## Mg5Al2(100) in Ibam
ML-r2SCAN results
tensile surface stress averaged over directions: 0.9 N/m

## Ag2CdSiTe4 in I-42m
ML-r2SCAN results
strongest infrared line's intensity: 587 km/mol

## Ba2IrPt3Sb4 in P-4m2
ML-r2SCAN results
colour CIELAB (L*): 73

## La2PtGa8 in P31m
ML-r2SCAN results
interband ε2 (0.75 eV): 60

## Zn2SrSbN in P4/mmm
ML-r²SCAN+rVV10 results
width of hyperbolic range: 0.00 eV

## Hf2SiSe in Cmcm
ML-r2SCAN results
reflectance (650 nm): 45 %

## Ba3AlSb3 in R-3m, at T = 300 K
ML-r²SCAN+rVV10 results
lattice thermal conductivity in 100 nm grains: 0.9 W/(m K)

## C11H12Cl2O in P21
ML-r²SCAN+rVV10 shifted to the HSE06 gap results
refractive index at 589 nm: 1.8

## K3BeAl3Zn3Te10 in P1
ML-r²SCAN+rVV10 and r²SCAN results
hole polaron binding: 32 meV

## RbBa2SiO4F in I4/mcm
ML-r2SCAN results
strongest infrared line: 880 cm-1

## Hg4ZnS5 in R3m
ML-r²SCAN+rVV10 results
sunlight absorbed by an opaque piece: 74 %

## Si12H8I2S in Pc
ML-HSE06 results
predicted least direct gap: 2.2 eV